Estimated by a model fitted to DFT

Substitutional Li on the Al site next to substitutional Ga on the Al site in α-alumina was studied in ML-predicted HSE06 (remark: shallow levels aren't counted), where its (+2/+1) CTL below the CBM equals 7.95 eV. Within ML-estimated HSE06, substitutional S on the O site next to substitutional P on the Si site in α-quartz silica (remark: shallow levels aren't counted) is found to have a (+1/-1) CTL below the CBM of 2.23 eV. Zr on the Hf site next to substitutional Li on the Hf site in HZO (space group Pc, #7) (an ordered alloy) was studied in ML-HSE06 (remark: shallow levels aren't counted), where its (-1/-3) CTL below the CBM equals 3.97 eV. Within ML-HSE06, a Hf vacancy next to substitutional Cd on the Hf site in zircon-type hafnium silicate (remark: shallow levels aren't counted) is found to have a (-2/-4) CTL below the CBM of 4.9 eV. Within ML-predicted HSE06, Al on Zn's site next to interstitial Be in wurtzite ZnO (space group P63mc) (remark: shallow levels aren't counted) is found to have a (+3/+1) CTL below the CBM of 0.1 eV. An O vacancy next to substitutional Mo on the Be site in wurtzite beryllium oxide (space group P6_3mc, #186) was studied in ML-estimated HSE06 (remark: shallow levels aren't counted), where its (+2/+1) CTL below the CBM equals 5.83 eV. Within ML-predicted HSE06, a F interstitial next to substitutional Te on the O site in monoclinic hafnium oxide (space group P2_1/c, #14) (remark: shallow levels aren't counted) is found to have a (-1/-3) CTL below the CBM of 0.08 eV. Substitutional Ga on the N site next to substitutional Al on the Si site in β-silicon nitride was studied in ML-predicted HSE06 (remark: shallow levels aren't counted), where its (0/-1) CTL below the CBM equals 2.9 eV. Substitutional S on the N site next to substitutional As on the N site in aluminum nitride was studied in surrogate HSE06 (remark: shallow levels aren't counted), where its (+1/0) CTL below the CBM equals 0.41 eV. Within ML-estimated HSE06, a Cu interstitial next to substitutional Ca on the In site in cubic indium oxide (remark: shallow levels aren't counted) is found to have a (+2/+1) CTL below the CBM of 1.97 eV. A N interstitial next to substitutional W on the Al site in rhombohedral perovskite lanthanum aluminate was studied in ML-predicted HSE06 (remark: shallow levels aren't counted), where its (+1/0) CTL below the CBM equals 1.53 eV. Within surrogate HSE06, substitutional Si on the N site next to substitutional P on the N site in gallium nitride (remark: shallow levels aren't counted) is found to have a (+2/+1) CTL below the CBM of 2.56 eV.